Source of all values: a machine-learned model estimating the named method's output, not calculations or measurements. Some random noise has been added.

Our ML-estimated HSE06 estimate of the binding energy (energy released when two neutral defects form a neutral pair) for Si (Fd-3m) with the P-on-Si substitution sitting right next to the Y_Si substitutional defect is about 2.4 eV.
In the case of Ba on the Ge sublattice and interstitial Au in adjacent positions in the germanium lattice, the pair stabilization energy (energy saved by combining two neutral defects into a neutral complex) from ML-estimated HSE06 is about 2.0 eV.
For reference, the ML-estimated r2SCAN+rVV10 impurity-modified work of separation for TiSi-ended Ti5Si3(0001) (Mn5Si3 structure) coated with Cu(111), with B at a coverage of 0.33 ML at the boundary (remark: this method has passed no lab check, and failed one on pairs that react) is about 3.59 J/m2.
The entry for one Ga atom in place of a host Si atom sitting between the Ni4B3 film and the Si(001) surface (remark: an idealized interface) records the ML-estimated r2SCAN interfacial dopant segregation energy as about -0.95 eV.
[ML-estimated HSE06] The binding energy of the added interstitial for the dopant-decorated vacancy Zn2V in germanium with the Cl interstitial attached (remark: all defects neutral) is about 3.7 eV.
The short answer is that the ML-estimated r2SCAN energy of segregation (dopant at the optimal interface site minus dopant in the semiconductor) for O at an interstitial site at the buried interface of Zr5Te4-covered Si(110) (remark: an idealized interface) is -1.2 eV.
At the ML-estimated HSE06 level, the defect-pair binding energy for Li at an interstitial site paired with an interstitial Nb atom at nearest-neighbour distance in germanium (remark: all defects neutral) is about 0.72 eV.
The pair binding strength (energy by which the neutral pair lies below its separate neutral constituents) that ML-estimated HSE06 assigns to substitutional H next to substitutional Sc on the Si site in silicon is about 2.9 eV.
According to ML-estimated HSE06, the overall binding energy for a cluster of two C substituted next to a vacancy in Ge (Fd-3m) (remark: all defects neutral) equals 0.1 eV.
Within the ML-estimated r2SCAN approximation, the dopant segregation energy (best interface site relative to the semiconductor interior, negative if the interface is preferred) for one Ge atom in place of a host Si atom at the junction of Zn and Si(110) (remark: an idealized interface) takes the value -0.2 eV.
ML-estimated HSE06 puts the binding energy (cost of moving the two defects far apart, all species neutral) for the first-neighbour pair formed by one Bi atom in place of a host Si atom and Ag at a site normally held by Ge in SiGe, ordered as zinc blende (the real alloy is random) at 1.65 eV.
ML-estimated HSE06 predicts the neutral-pair binding energy for Co occupying one Ge site immediately neighbouring Se occupying one Si site in SiGe to be about 2.38 eV.
